Surrogate-model predictions.

crystal, space group, method, remark, net magnetic moment μ [μB per atom]
ZrErN2, "R-3m, rhombohedral", ML-r2SCAN meta-GGA, 4f moments left out, 0.000
Sn3AuBa3, "C2/m, monoclinic", ML-r2SCAN meta-GGA, -, 0.001
ZrY2Na3Se6, "C2/m, monoclinic", ML-r2SCAN+rVV10, -, 0.000
Ti2Sm2O5Se2, "I4/mmm, tetragonal", ML-HSE06 hybrid DFT, 4f moments left out, 0.000